Rough figures, taken from calculations and perturbed at random

With approximate HSE06, we obtain for the complex formed by substitutional Cl on the O site and substitutional Si on the Ga site in beta-Ga2O3 (remark: at or just beyond a band edge in HSE06) a (2+/0) CTL above the VBM of 4.45 eV. With approximate HSE06, we obtain for Li on Ga's site next to Mg on Ga's site in wurtzite GaN [P63mc] (remark: the host may rearrange around Li_Ga–Mg_Ga(0)) a (0/−) CTL above the VBM of 0.48 eV. With approximate HSE06, we obtain for the complex formed by substitutional B on the Si site and substitutional Be on the Si site in 4H-CSi a (−/2−) CTL above the VBM of 1.12 eV. With approximate HSE06, we obtain for substitutional F on the O site in ordered Hf0.5Zr0.5O2 [Pc] (an ordered alloy) a (+/0) CTL above the VBM of 5.81 eV.